crystal & space group & system & method & E_vac − EF [eV] \\
\hline
MgAuV & P4/nmm & (111) surface & ML-r2SCAN meta-GGA & 3.97 \\
(001) Bi2 Ga1 In8 Sb1 Si4 surface & #11 & - & ML-r2SCAN meta-GGA & 4.25 \\
(110) Mn1 Rh2 V1 surface & #225 & - & ML-r2SCAN meta-GGA & 4.59 \\
(102) Ga2 Hf2 Nb1 surface & #127 & - & ML-r2SCAN meta-GGA & 4.22 \\